Learned estimates of DFT results for possibly hypothetical materials (not simulated directly):

| crystal | symmetry | theory | energy of formation [eV/atom] |
|---|---|---|---|
| Sn₄Ni₃FeGe₄ | No. 186 | ML-r²SCAN | -0.02 |